Estimates, from a fitted model

For each compound: ML-estimated refractive index; ML-estimated static relative permittivity
Al₁.₁₃Sb₀.₈₇O₃ is 1.96, 8.8
SrNiGeO₄ is 1.81, 9.5
LaSiSe₃F is 2.39, 11.7
K₅Rb₂NdF₁₀ is 1.38, 6.4
CsYbP4O12 is 1.56, 6.5
In2Mo3S12 is 2.64, 9.1
RbBaFeSi₃O₉ is 1.68, 7.8
La₀.₉₂Ce₀.₀₈Br₂.₂₅I₀.₇₅ is 2.02, 10.5
F2 is 1.41, 2.82
MnPbO3 is 2.90, 69
Cs₃PdI₅ is 1.99, 5.7
Ba₂Be₀.₈Cu₄.₂F₁₄ is 1.52, 7.9
Ca3Ho2H12O12 is 1.66, 10.8
Cd₀.₉₇₆₁Hg₀.₀₀₉₉Sb₀.₂₅₉Te₀.₇₅₅ is 3.01, 12.1
Sr₀.₈₈Y₁.₁₂IrN₄ is 2.91, 18.1
Li₂Tl₃Ga₅Te₄Se₆ is 2.98, 16.9
In3Sc5O12 is 1.99, 13.3
NaMgCrF₆ is 1.42, 5.3
Rb₂CuBr₀.₂₄Cl₃.₇₆H₄O₂ is 1.63, 5.3
Zn₂Cu(AsS₄)₂ is 2.50, 9.6
potassium gallium sulfate is 1.57, 6.5
Pna2₁ RbSnPO₅ is 1.67, 9.8
MnCu3O4 is 2.90, 12.1
BaEu2S4O12 is 1.73, 9.1